Machine-learning estimates, not calculations

1. MoS2, Ru interstitial, q = +4, bulk 2H: ML-predicted HSE06 activation energy for migration 1.51 eV
2. monoclinic ZrO2, Mn on Zr's site next to a vacancy of O: ML-HSE06 neutral binding energy 4.42 eV
3. wurtzite ZnO, Ga substituting for Zn and a single Cu interstitial on neighbouring sites: ML-predicted HSE06 association energy for Ga_Zn(+1) + Cu_i(+1) → Ga_Zn–Cu_i(+2) -0.53 eV
4. ZB GaAs, Ge on Ga's site next to Se on As's site: ML-estimated HSE06 (remark: shallow levels aren't counted) E(+2/0) − E_VBM 1.04 eV